Machine-learning estimates, not calculations

crystal	symmetry	system	method	remark	0/-1 level, VBM-referenced [eV]
monoclinic HfO2	P21/c	Ca substituting for Hf as a nearest neighbour of the Re_Hf substitutional defect	estimated HSE06	shallow levels aren't counted	3.05